Estimates for ideal, clean interfaces

orthorhombic FeAl3Si2(110) on hexagonal NbSe2(0001) | ML-r2SCAN+rVV10 | ideal work of separation (W_sep) 1.1 J m-2
pyrite-type CuS2(100) on fcc Pt(111) | ML-r2SCAN+rVV10 | ideal work of separation (W_sep) 2 J m-2